ScVMoO7 is associated with an ML-estimated atomic volume of 16.2 Å³.
Co₂₁Re₂Si₆ is associated with an ML-estimated atomic volume of 10.9 Å³.
Cr₉Li₆N₂O₂Se is associated with an ML-estimated atomic volume of 11.1 Å³.
Sr₂Ni₂B₄O₁₀ is associated with an ML-estimated atomic volume of 10.8 Å³.
K₃Sb₂₀In₁₄ is associated with an ML-estimated atomic volume of 33 Å³.
Na₆MgMo₄O₁₆ is associated with an ML-estimated atomic volume of 14.0 Å³.
Eu₃Tm₂B₃P₈ is associated with an ML-estimated atomic volume of 19.4 Å³.
orthorhombic Sn₂BrF₃ (Cmcm) is associated with an ML-estimated atomic volume of 19.1 Å³.
Mn₃Ga₄As₆H₁₂O₃₀ is associated with an ML-estimated atomic volume of 10.2 Å³.
ErMoH₄C₆NO₆ is associated with an ML-estimated atomic volume of 11.9 Å³.
Li₈SiO₁.₈S₄.₂ is associated with an ML-estimated atomic volume of 14.1 Å³.